Surrogate-model predictions

3C-SiC, migration of the F interstitial, q=+1 by surrogate HSE06 → migration barrier 2.76 eV